A fitted model's guesses for materials that may not exist:

junction between β-Al₁.₅In₀.₂₅Ga₀.₂₅O₃ and β-(In₀.₂₅Ga₀.₇₅)₂O₃ on β-Al₁.₂₅Ga₀.₇₅O₃(010); an ML model of a dielectric-dependent hybrid + spin-orbit coupling (remark: this method failed a lab check); band offset VBM(β-Al₁.₅In₀.₂₅Ga₀.₂₅O₃) − VBM(β-In₀.₅Ga₁.₅O₃): -0.3 eV
SrSnO3/SrZrO3 on GdScO3(001); an ML model of a dielectric-dependent hybrid + spin-orbit coupling (remark: this method failed a lab check); band offset VBM(SrSnO₃) − VBM(SrZrO₃): -0.2 eV